ordered Zr0.2Ti0.8C (R-3m, No. 166) was studied in ML-r2SCAN, quasi-harmonic to first order, where its r²SCAN orientation-averaged coefficient of linear thermal expansion at 300 K equals 6 ppm/°C.